These calculated values have been blurred a little, so none is exact

Task: estimate the approximate HSE06 result for the In–vacancy complex (In(Ga)–V(Ga)) in GaN (remark: In_Ga–v_Ga can rearrange into a lower defect).
Answer: association energy for (In(Ga)-V(Ga))× formed from In(Ga)× + V(Ga)× (positive if bound) -0.67 eV

Task: estimate the approximate HSE06 result for the O–O complex (O(As)–O(As)) in GaAs (remark: the host may rearrange around O_As–O_As(0)).
Answer: E(2+/0) - E_VBM 0.63 eV

Task: estimate the approximate HSE06 result for the C–vacancy complex (C(O)–V(O)) in ordered Hf₀.₅Zr₀.₅O₂ (No. 7) (alloy in an ordered configuration) (remark: the host may rearrange around C_O–v_O(+8); C_O–v_O(+8) may not be converged; the host may rearrange around C_O(+6); C_O(+6) may not be converged).
Answer: association energy for (C(O)-V(O))•••••••• formed from C(O)•••••• + V(O)•• (positive if bound) -0.3 eV

Q: What does approximate HSE06 give for the As–H complex (As(Si)–Hᵢ) in quartz (SiO₂) (No. 154)?
A: The E(0/2−) - E_VBM is 7.01 eV.

Task: estimate the approximate HSE06 result for the S–Zr complex (S(O)–Zr(Hf)) in monoclinic HfO₂ (No. 14).
Answer: acceptor ionization energy (0/−) 5.37 eV

Task: estimate the approximate HSE06 result for the Ga–H complex (Ga(Al)–Hᵢ) in AlN.
Answer: E(+/−) - E_VBM 2.99 eV

Task: estimate the approximate r2SCAN result for V(O)-mediated Cl(O) diffusion in SnO₂ (No. 136) (rutile, 3+ charge state).
Answer: migration barrier for 3D diffusion 1.88 eV

Task: estimate the approximate HSE06 result for the F–Ti complex (F(C)–Ti(Si)) in 4H-SiC (No. 186).
Answer: association energy for (F(C)-Ti(Si))′ formed from F(C)× + Ti(Si)′ (positive if bound) 2.84 eV

Task: estimate the approximate HSE06 result for the Al–H complex (Al(Ti)–Hᵢ) in antiferrodistortive SrTiO₃ (remark: sensitive to the host's soft mode; the perfect host can distort, which the reference lacks).
Answer: E(+/0) - E_VBM 0.24 eV

Task: estimate the approximate HSE06 result for the vacancy–vacancy complex (V(Ge)–V(O)) in hexagonal GeO₂ (remark: the host may rearrange around v_Ge–v_O(0); v_Ge–v_O(0) may not be converged; v_Ge–v_O can rearrange into a lower defect; v_Ge can rearrange into a lower defect).
Answer: association energy for (V(Ge)-V(O))× formed from V(Ge)× + V(O)× (positive if bound) 3.66 eV

Q: What does approximate HSE06 give for the Mg–vacancy complex (Mg(B)–V(N)) in BN (No. 216) (remark: v_N can rearrange into a lower defect)?
A: The association energy for (Mg(B)-V(N))• formed from Mg(B)′ + V(N)•• (positive if bound) is 3.58 eV.

Q: What does approximate HSE06 give for Al on Si's site next to Al on Si's site in HfSiO4 (I41/amd)?
A: The association energy for E_F at midgap (positive if bound) is 0.09 eV.

Task: estimate the approximate HSE06 result for the vacancy–H complex (V(Si)–Hᵢ) in Si.
Answer: association energy for (V(Si)-Hᵢ)× formed from V(Si)′ + Hᵢ• (positive if bound) 2.56 eV

Task: estimate the approximate HSE06 result for the Sn–vacancy complex (Sn(Zn)–V(Zn)) in ZnO.
Answer: association energy for (Sn(Zn)-V(Zn))•• formed from Sn(Zn)•• + V(Zn)× (positive if bound) 0.85 eV

Task: estimate the approximate HSE06 result for migration of the Ag interstitial in SnO (No. 129) (tetragonal, 1+ charge state).
Answer: 2D migration barrier in the (0 0 1) plane 0.37 eV

Task: estimate the approximate HSE06 result for a Ge atom occupying a La lattice site (Ge(La)) in hexagonal La₂O₃ (No. 164).
Answer: E(−/3−) - E_VBM 4.54 eV

Q: What does approximate r2SCAN give for migration of the Hf interstitial in BeO (No. 186) (wurtzite, 2+ charge state)?
A: The 2D migration barrier in the (0 0 1) plane is 2.47 eV.

Task: estimate the approximate HSE06 result for the Si–vacancy complex (Si(Al)–V(As)) in AlAs (remark: Si_Al–v_As(-2) can rearrange into a lower defect; Si_Al–v_As can rearrange into a lower defect; at or just beyond a band edge in HSE06).
Answer: E(−/2−) - E_VBM 1.84 eV

Q: What does approximate HSE06 give for the Ga–F complex (Ga(In)–Fᵢ) in c-In₂O₃ (remark: Ga_In–F_i can rearrange into a lower defect; F_i can rearrange into a lower defect)?
A: The association energy for (Ga(In)-Fᵢ)× formed from Ga(In)× + Fᵢ× (positive if bound) is 0.61 eV.

Task: estimate the approximate HSE06 result for a Zn atom occupying a Ga lattice site (Zn(Ga)) in beta-Ga₂O₃ (No. 12).
Answer: acceptor ionization energy (0/−) 0.73 eV

Q: What does approximate HSE06 give for a vacancy of O next to interstitial H in anatase TiO2 (I41/amd)?
A: The association energy for E_F at midgap (positive if bound) is -0.2 eV.

Task: estimate the approximate HSE06 result for Si on Al's site next to a vacancy of La in rhombohedral LaAlO3 (R-3c).
Answer: association energy for (Si(Al)-V(La))′ formed from Si(Al)• + V(La)′′ (positive if bound) 0.03 eV

Q: What does approximate HSE06 give for a N monovacancy (V(N)) in β-Si₃N₄ (No. 176)?
A: The donor ionization energy (+/0) is 2.58 eV.

Q: What does approximate HSE06 give for F on O's site next to N on O's site in MgO (Fm-3m)?
A: The E(+/0) - E_VBM is 1.47 eV.

Q: What does approximate r2SCAN give for V(Y)-mediated B(Y) diffusion in YOF (No. 166) (rhombohedral, 3- charge state) (remark: The lowest form's or the saddle's largest moves, in the smaller cell and then in HSE06, add up to over 0.8 Å, so HSE06's value is less sure)?
A: The 2D migration barrier in the (0 0 1) plane is 2.94 eV.

Task: estimate the approximate HSE06 result for a Zr atom occupying an Al lattice site (Zr(Al)) in α-Al₂O₃.
Answer: acceptor ionization energy (0/−) 7.03 eV

Q: What does approximate HSE06 give for the La–F complex (La(Ca)–Fᵢ) in α-CaF₂?
A: The association energy for (La(Ca)-Fᵢ)• formed from La(Ca)• + Fᵢ× (positive if bound) is 0.2 eV.

Q: What does approximate HSE06 give for Ge on Zr's site next to interstitial O in monoclinic ZrO2 (P21/c)?
A: The donor ionization energy (+/0) is 4 eV.

Task: estimate the approximate HSE06 result for the Ga–Ga complex (Ga(Si)–Ga(Si)) in zinc-blende Si₀.₅Ge₀.₅ (alloy in an ordered configuration).
Answer: association energy for (Ga(Si)-Ga(Si))′′ formed from Ga(Si)′ + Ga(Si)′ (positive if bound) -0.45 eV

Task: estimate the approximate r2SCAN result for migration of the Zn interstitial in WSe₂ (No. 194) (bulk 2H, 2+ charge state).
Answer: 2D migration barrier in the (0 0 1) plane 0.77 eV

Task: estimate the approximate r2SCAN result for V(Zn)-mediated Ti(Zn) diffusion in ZnSe (neutral charge state).
Answer: migration barrier for 3D diffusion 0.69 eV

Q: What does approximate HSE06 give for antisite As on the B sublattice (As(B)) in cubic BAs?
A: The E(+/0) - E_VBM is 1.14 eV.